Estimates for ideal, clean interfaces

P63/mmc NiSb(0001) on P41212 Ti5Si4(100) / surrogate r²SCAN+rVV10 / work per unit area to separate the interface into two free surfaces 3.84 J m⁻²
I4/mcm Pt3Ge(101) on P63/mmc LiNbO2(0001) / surrogate r²SCAN+rVV10 (remark: this method failed a lab check: work of separation) / work per unit area to separate the interface into two free surfaces 1.29 J m⁻²
Pnnm Ti2Se(100) on P63/mmc Zr2InN(10-10) / surrogate r²SCAN+rVV10 / work per unit area to separate the interface into two free surfaces 2.5 J m⁻²
hexagonal ScAl3C3 (0001)/rhombohedral germanium telluride (11-20) stack / surrogate r²SCAN+rVV10 / work per unit area to separate the interface into two free surfaces 1.76 J m⁻²
bcc niobium (110)/hexagonal tantalum diboride (10-12) stack / surrogate r²SCAN+rVV10 / work per unit area to separate the interface into two free surfaces 4.36 J m⁻²
Pmc21 AlInN2(100) [wurtzite (11-20)] on P-4m2 AlGaAs2(100) [zincblende (110)] / surrogate r²SCAN+rVV10 / work per unit area to separate the interface into two free surfaces 1.56 J m⁻²
cubic iridium (111)/tin selenide (100) [Pnma] stack / surrogate r²SCAN+rVV10 (remark: this method failed a lab check: work of separation) / work per unit area to separate the interface into two free surfaces 1.75 J m⁻²
Pm-3m TmMg(110) on Fm-3m Cu(111) / surrogate r²SCAN+rVV10 / work per unit area to separate the interface into two free surfaces 2.96 J m⁻²